Estimated by a model fitted to DFT

ML-estimated r2SCAN+rVV10 gives the interface between Mg (0001) and CoO-terminated PtCoO2 (01−11) (remark: this method has passed no lab check, and failed one on pairs that react) a work of separation of 2.5 J/m².
ML-estimated r2SCAN+rVV10 predicts that a film of hexagonal MgTe (11-20) on tetragonal WO3 (001) has a work of separation of 0.9 J/m².
ML-estimated r2SCAN+rVV10 gives a film of tetragonal Zr5Te4 (100) on cubic YbIn (100) a work of separation of 1.3 J/m².
ML-estimated r2SCAN+rVV10 predicts that a film of tetragonal CuAl2 (211) on cubic HoTe (100) has a work of separation of 1.4 J/m².
ML-estimated r2SCAN+rVV10 predicts that Pm-3m NiAl(110) on P4132 Nb3Al2C(100) has a work of separation of 3.4 J/m².
ML-estimated r2SCAN+rVV10 gives a film of cubic LaPt2 (110) on rhombohedral NaYS2 (10-14) (remark: this method failed a lab check: work of separation) a work of separation of 1.4 J/m².
ML-estimated r2SCAN+rVV10 predicts that a film of cubic LaCd (100) on cubic ZrB12 (100) has a work of separation of 3.3 J/m².
ML-estimated r2SCAN+rVV10 predicts that a film of cubic ScAl3 (111) on trigonal GeO2 (10-10) (remark: this method failed a lab check: work of separation) has a work of separation of 2.9 J/m².
ML-estimated r2SCAN+rVV10 predicts that a film of orthorhombic HfSi2 (010) on tetragonal ZrO2 (100) (remark: this method failed a lab check: work of separation) has a work of separation of 2.7 J/m².
ML-estimated r2SCAN+rVV10 gives a film of cubic LuMg (110) on tetragonal HgCdTe2 (100) [zincblende (110)] (remark: this method failed a lab check: work of separation) a work of separation of 1.9 J/m².
ML-estimated r2SCAN+rVV10 predicts that F-43m AlAs(100) on Pnma SrHfO3(010) has a work of separation of 1.9 J/m².
ML-estimated r2SCAN+rVV10 gives a film of hexagonal Hf (0001) on orthorhombic Sr2PdO3 (001) (remark: this method failed a lab check: work of separation) a work of separation of 1.9 J/m².